Estimates, from a fitted model

# ML-estimated dielectric constant; ML-estimated electronic dielectric constant; ML-estimated band-gap energy [eV]
Sc2Mo3O9 is 21.6 6.4 0.80
LaNb2NaO7 is 53 4.32 3.52
Ca3Ga3P5 is 16.9 9.2 1.40
La7Nb6O24 is 21.8 4.50 4.17
Na2Mn0.99Cu0.01S2O8 is 7.1 2.45 5.54
PbTi0.81Hf0.19O3 is 129 5.7 3.78
LaCu3P3O12 is 8.5 3.22 2.82
Cs0.3Rb0.7C4O3N2H4Br is 4.55 2.69 3.50